According to ML-HSE06 hybrid DFT, CrFeO₈P₂ [P2₁/m, #11] has an ε∞ of 3.45.